{"formula": "tetragonal WSi2(101) grown on cubic ZrO2(111)", "xc": "ML-r2SCAN+rVV10", "remark": "this method failed a lab check", "ideal work of separation [J/m^2]": 1.2}
{"formula": "Ca3InO2 (calcium indium oxide)", "sg": "P21/c", "xc": "ML-DFT (r2SCAN)", "estimated bandgap [eV]": 0.0}
{"formula": "amorphous Y50Sb41La9 oxynitride with 35% N", "xc": "ML-DFT (r2SCAN)", "remark": "a learned potential made the glass", "per-atom formation energy [eV atom⁻¹]": -2.1}
{"formula": "ScIn2Te4 (scandium indium telluride)", "sg": "Fm-3m", "xc": "ML-rev-vdW-DF2", "ΔEf [eV atom⁻¹]": -0.5}
{"formula": "Tl2OsCl4F2", "sg": "C2/m", "xc": "ML-r2SCAN+rVV10", "conduction-band effective mass [m₀]": 18}
{"formula": "IPtAg2", "sg": "Cmcm", "xc": "ML-DFT (r2SCAN)", "estimated bandgap [eV]": 0.0}
{"formula": "non-crystalline Al20.2Sc13.2Si5.4O61.1", "xc": "ML-hybrid DFT (HSE06)", "remark": "a learned potential made the glass", "estimated energy gap including band tails [eV]": 5.4}
{"formula": "Zr-In-Ga-Ag compound Zr2InGa6Ag", "sg": "P-4", "case": "Zr/Ga site exchange, charge: 0", "xc": "ML-DFT (r2SCAN)", "energy required to interchange two atoms on nearby lattice sites [eV]": 2.0}